{"compound": "trigonal BaIrSbO6", "space_group": "No. 149", "method": "ML-r2SCAN and HSE06", "elastic tensor component C13 [GPa]": 52}
{"compound": "tetragonal Ba2RhAl3Ga4", "space_group": "No. 123", "method": "ML-r2SCAN", "elastic tensor component C13 [GPa]": 42}
{"compound": "orthorhombic ErTmSiGeO7", "space_group": "No. 35", "method": "ML-r2SCAN", "elastic tensor component C13 [GPa]": 116}
{"compound": "Ti4NiN2", "space_group": "Cmcm", "method": "ML-r2SCAN", "elastic tensor component C13 [GPa]": 123}
{"compound": "Y6UO12", "space_group": "R-3", "method": "ML-r2SCAN", "elastic tensor component C13 [GPa]": 99}
{"compound": "tetragonal Sr2Cu4GeAs3", "space_group": "No. 115", "method": "ML-r2SCAN", "elastic tensor component C13 [GPa]": 61}
{"compound": "monoclinic ZnAl2TeS3", "space_group": "No. 10", "method": "ML-r2SCAN+rVV10", "elastic tensor component C13 [GPa]": 19}
{"compound": "Zr2FePt3Ga4", "space_group": "P-4m2", "method": "ML-r2SCAN", "elastic tensor component C13 [GPa]": 140}
{"compound": "hexagonal Ti6IrSe2", "space_group": "No. 189", "method": "ML-r2SCAN", "elastic tensor component C13 [GPa]": 103}
{"compound": "tetragonal Fr2NbPo3AtBr8", "space_group": "No. 79", "method": "ML-r2SCAN+rVV10", "elastic tensor component C13 [GPa]": 8}
{"compound": "orthorhombic Na3MgZn2Cr3F18", "space_group": "No. 31", "method": "ML-r2SCAN+U", "elastic tensor component C13 [GPa]": 39}
{"compound": "tetragonal MgCrAg4In2", "space_group": "No. 123", "method": "ML-r2SCAN", "elastic tensor component C13 [GPa]": 82}
{"compound": "tetragonal Sc5MgCo4", "space_group": "No. 123", "method": "ML-r2SCAN", "elastic tensor component C13 [GPa]": 44}
{"compound": "tetragonal Sc2Sr2SbAs", "space_group": "No. 107", "method": "ML-r2SCAN", "elastic tensor component C13 [GPa]": 26}
{"compound": "tetragonal LaIr2P2", "space_group": "No. 139", "method": "ML-r2SCAN", "elastic tensor component C13 [GPa]": 95}
{"compound": "hexagonal LaScAu4Sn2", "space_group": "No. 186", "method": "ML-r2SCAN", "elastic tensor component C13 [GPa]": 71}
{"compound": "triclinic NaGeSi2BO8", "space_group": "No. 2", "method": "ML-r2SCAN+rVV10", "elastic tensor component C13 [GPa]": 44}
{"compound": "CaBa11", "space_group": "P6/mmm", "method": "ML-r2SCAN", "elastic tensor component C13 [GPa]": 2}
{"compound": "orthorhombic Ca5InAu6", "space_group": "No. 71", "method": "ML-r2SCAN", "elastic tensor component C13 [GPa]": 47}
{"compound": "Ca2Al3InS8", "space_group": "R-3m", "method": "ML-r2SCAN", "elastic tensor component C13 [GPa]": 41}
{"compound": "Ru2IrAu4", "space_group": "C2/m", "method": "ML-r2SCAN", "elastic tensor component C13 [GPa]": 153}
{"compound": "Sr4Ca2Zn6Sn7", "space_group": "Pbca", "method": "ML-r2SCAN", "elastic tensor component C13 [GPa]": 25}
{"compound": "orthorhombic Pr2Ni5Sn", "space_group": "No. 63", "method": "ML-r2SCAN", "elastic tensor component C13 [GPa]": 87}
{"compound": "orthorhombic manganese selenate", "space_group": "No. 63", "method": "ML-r2SCAN+U", "elastic tensor component C13 [GPa]": 43}